# Surrogate-model predictions for materials that may not exist (not calculations)

ML-r²SCAN run on ScNiC2 (Amm2), (100) surface finished: energy of adsorption of OOH (r²SCAN meta-GGA) = 1.48 eV
ML-r²SCAN run on Cu15Sn2Pd19Au4 (P-3m1), (0001) surface finished: energy of adsorption of OOH (r²SCAN meta-GGA) = 4.33 eV
an ML model of the study of adsorption in HSE06 (starting from r2SCAN's structures) run on Sc9MgZr2 (P4/mmm), (112) surface finished: HSE06 adsorption energy of OH = -2.84 eV
ML-r²SCAN run on Ca₃Bi₄B₆C₂(101̄4) surface (R3̄m) finished: DFT-r2SCAN adsorption energy of atomic hydrogen = -0.49 eV
ML-RPBE run on intermetallic CaEu₂Ga(001) surface (P4/mmm) finished: RPBE adsorption energy of O = -2.52 eV
ML-r²SCAN run on intermetallic Ga₆Co₇Ni₆Ir₂(112̄0) surface (R3̄m) finished: energy of adsorption of CO (r²SCAN meta-GGA) = -2.25 eV
ML-r²SCAN run on lithium rhodium silicide (LiRhSi) (P4/nmm), (001)-oriented surface finished: DFT-r2SCAN adsorption energy of atomic chlorine = -1.70 eV
an ML model of the study of adsorption in HSE06 (starting from r2SCAN+rVV10's structures) run on strontium gold germanide (SrAu₂Ge₂) (C2/m), (401̄)-oriented surface finished: energy of oxygen adsorption with the Heyd–Scuseria–Ernzerhof (HSE06) functional = -0.24 eV
ML-r²SCAN run on intermetallic TiGa(001) surface (Pmma) finished: DFT-r2SCAN adsorption energy of atomic fluorine = -1.59 eV
ML-r²SCAN run on AgCu₂PSb₄(102) surface (I4̄2m) finished: energy of adsorption of CO (r²SCAN meta-GGA) = -0.59 eV
an ML model of the study of adsorption in HSE06+D4 (starting from r2SCAN+rVV10's structures) run on rubidium cobalt selenide (Rb₂CoSe₂) (Ibam), (010)-oriented surface finished: energy of adsorption of CO from the D4-corrected HSE06 hybrid functional = -0.28 eV
an ML model of the study of adsorption in HSE06+D4 (starting from r2SCAN's structures) run on yttrium silver tin selenide (YAg₂Sn₅Se₈) (I4/mmm), (100)-oriented surface finished: adsorption energy ΔE_H calculated with HSE06+D4 = -0.09 eV
an ML model of the study of adsorption in HSE06+D4 (starting from r2SCAN's structures) run on tin vanadium oxide (SnV₄O₈) (Imm2), (110)-oriented surface finished: energy of adsorption of H₂O from the D4-corrected HSE06 hybrid functional = -0.91 eV
ML-r²SCAN run on gadolinium mercury germanide (GdHg₂Ge) (P4/mmm), (100)-oriented surface finished: energy of adsorption of H₂O (r²SCAN meta-GGA) = -0.71 eV
an ML model of the study of adsorption in HSE06+D4 (starting from r2SCAN's structures) run on magnesium tantalum boride (MgTaB₄) (Immm), (103)-oriented surface finished: adsorption energy ΔE_H calculated with HSE06+D4 = -1.10 eV
ML-RPBE run on intermetallic IrNi₄In(111) surface (F4̄3m) finished: RPBE adsorption energy of O = 0.40 eV
ML-RPBE run on Hf3WMo2B4 (Amm2), (122) surface finished: RPBE adsorption energy of H = -1.08 eV
ML-r²SCAN run on platinum tin silicide (PtSn₂Si) (P6₃/mmc), (101̄0)-oriented surface finished: DFT-r2SCAN adsorption energy of atomic nitrogen = 0.12 eV
ML-RPBE run on CaHfPt (P-1), (001) surface finished: RPBE adsorption energy of O = -2.33 eV
ML-RPBE run on ordered Ti₀.₅Hf₃.₅Hg(201) surface (C2/m) finished: RPBE adsorption energy of H = -0.98 eV
an ML model of the study of adsorption in HSE06+D4 (starting from r2SCAN's structures) run on Hf3Al4In4Cu4Au (P-3), (0001) surface finished: adsorption energy ΔE_O calculated with HSE06+D4 = -0.29 eV
an ML model of the study of adsorption in HSE06 (starting from r2SCAN's structures) run on Bi₇Cu₈SiS₁₆(101̄) surface (Pm) finished: energy of hydrogen adsorption with the Heyd–Scuseria–Ernzerhof (HSE06) functional = -0.35 eV
ML-r²SCAN run on RuPoSe(110) surface (Pca2₁) finished: DFT-r2SCAN adsorption energy of atomic oxygen = 1.07 eV
an ML model of the study of adsorption in HSE06 (starting from r2SCAN's structures) run on strontium aluminum oxide (SrAl₂O₄) (P3̄1m), (0001)-oriented surface finished: energy of fluorine adsorption with the Heyd–Scuseria–Ernzerhof (HSE06) functional = 1.18 eV